Machine-learning estimates for known or invented materials (not first-principles results)

formula, space group, method, formation enthalpy [eV/atom]
Fe24Co4SiAs3, P4/mmm, ML-DFT (r2SCAN), -0.08